Machine-learning estimates, not calculations

formula & space group & case & functional & migration barrier [eV] \\
\hline
bixbyite Sc2O3 & - & Sc-vacancy-assisted migration of Sc-site Be, -4 charge state & surrogate DFT-r2SCAN & 1.98 \\
SiC & P63mc & Nb migration by the vacancy mechanism, 4H, on Si's site, paired with a vacancy of Si, charge +3 & estimated DFT-r2SCAN & 5.29 \\
monoclinic HfO2 & - & diffusion of interstitial N, +1 charge state & ML-predicted DFT-HSE06 & 2.47 \\
bixbyite In2O3 & - & diffusion of interstitial Cr, +2 charge state & surrogate DFT-r2SCAN & 1.06 \\
corundum Al2O3 & - & diffusion of interstitial N, -1 charge state & ML-DFT-HSE06 & 1.91 \\
Ga2O3 & C2/m & H migration by the interstitial mechanism, β-phase, charge -1 & estimated DFT-HSE06 & 0.7 \\
WC-type TaN & - & N-vacancy-assisted migration of N-site Cd & estimated DFT-r2SCAN & 4.82 \\